Surrogate-model predictions for materials that may not exist (not simulated directly).

formula  space group  case  method  remark  E_vac − E_VBM [eV]
TiV2O7  Pa-3  (100) surface, from the bulk band edges  ML-hybrid DFT (HSE06)  -  9.90
Ba2CuAlF9  P21  (011) surface, from the bulk band edges  ML-DFT (r2SCAN)  -  6.33
orthorhombic Cu2TlKCl4(121)  I222, #23  from the bulk band edges  ML-r²SCAN+rVV10  -  5.47
monoclinic GaVRb2F7(010)  C2/c, #15  from the bulk band edges  ML-r²SCAN+U  -  3.38
triclinic Cr2ZnF12(001)  P-1, #2  from the bulk band edges  ML-hybrid DFT (HSE06)  -  10.75
hexagonal Ru2NiSr3O9(0001)  P63/mmc, #194  from the bulk band edges  ML-hybrid DFT (HSE06)  -  5.63
hexagonal FeZn3YBaSe7(11-20)  P63mc, #186  from the bulk band edges  ML-DFT (r2SCAN)  -  5.64
orthorhombic PmP2O6Br(013)  Pbcm, #57  from the bulk band edges  ML-DFT (r2SCAN)  4f levels left out  7.93
monoclinic In2GeTe4(100)  C2/m, #12  from the bulk band edges  ML-r²SCAN+rVV10  -  4.82
Ti2P2Se6  P21/c  (11-2) surface, from the bulk band edges  ML-r²SCAN+rVV10  -  5.33
tetragonal AgGaSe2 (silver gallium selenide)  I-42d, #122  (102)-oriented surface, from the bulk band edges  ML-hybrid DFT (HSE06)  -  6.00
tetragonal Mg5SeS4(112)  I4/mmm, #139  from the bulk band edges  ML-DFT (r2SCAN)  -  5.57